Estimated by a model fitted to DFT

compound	space group	case	functional	remark	result
monoclinic HfO₂	-	complex formed by a nickel interstitial defect and a hafnium monovacancy	surrogate HSE06	shallow levels aren't counted	transition level above valence band (0/-1) 1.78 eV
sapphire (Al₂O₃)	-	complex formed by oxygen-site iodine and aluminum-site germanium	surrogate HSE06	shallow levels aren't counted	transition level above valence band (+3/+2) 0.17 eV
HfZrO₄	Pc, No. 7	complex formed by oxygen-site carbon and zirconium-site beryllium, ordered mixed crystal	surrogate HSE06	shallow levels aren't counted	transition level above valence band (0/-4) 3.86 eV
monoclinic ZrO₂	P2₁/c, No. 14	complex formed by zirconium-site titanium and zirconium-site indium	ML-HSE06	shallow levels aren't counted	transition level above valence band (-1/-2) 3.98 eV
alpha-quartz GeO₂	-	complex formed by germanium-site magnesium and germanium-site silver	surrogate HSE06	shallow levels aren't counted	transition level above valence band (-2/-3) 3.84 eV
β-Si3N4	P63/m	C on N's site next to Sn on Si's site	ML-predicted HSE06	shallow levels aren't counted	transition level above valence band (-1/-3) 4.9 eV
w-AlN	-	complex formed by a potassium interstitial defect and an aluminum antisite on the nitrogen site	surrogate HSE06	shallow levels aren't counted	transition level above valence band (+5/+4) 1.42 eV
4H-SiC	P6₃mc, No. 186	complex formed by a silicon self-interstitial and silicon-site bismuth	ML-HSE06	shallow levels aren't counted	transition level above valence band (+3/+1) 1.13 eV
c-Si	-	complex formed by a silicon self-interstitial and a cobalt interstitial defect	ML-predicted HSE06	shallow levels aren't counted	transition level above valence band (+1/0) 0.56 eV